These calculated values have been blurred a little, so none is exact.

The segregation energy (from the interior of Si) obtained with approximate r2SCAN for Na as an interstitial at the interface of Ge on Si(001) (1.69×10¹⁴ per cm²) is -0.30 eV.
At the approximate r2SCAN level, the segregation energy (from the interior of GaAs) for Mn substituting for Al or Ga at the Al$_{0.5}$Ga$_{0.5}$As/GaAs(001) interface (1.56×10¹⁴/cm²) is about 0.05 eV.
Property: segregation energy (from the interior of Si); system: the GaP/Si(001) heterojunction with S replacing an interfacial Si atom (1.69×10¹⁴/cm²); approximate HSE06 value: about -0.37 eV.
The approximate HSE06 prediction for the segregation energy (from the interior of InP) of Be substituting for Al or In at the In$_{0.5}$Al$_{0.5}$As/InP(001) interface (1.43×10¹⁴/cm²) is about -0.17 eV.
In this work, the segregation energy (from the interior of Al0.25Ga0.75N) for interstitial Cu at the Al$_{0.25}$Ga$_{0.75}$N/GaN(0001) interface (2.85×10¹⁴/cm²) at the approximate r2SCAN level is about -0.03 eV.
Approximate r2SCAN segregation energy (from the interior of Si0.5Ge0.5) for Pb_Ge or Pb_Si at the Si$_{0.5}$Ge$_{0.5}$/Si(001) interface (1.69×10¹⁴/cm²) (remark: the alloy is an ordered stand-in): 0.0 eV.
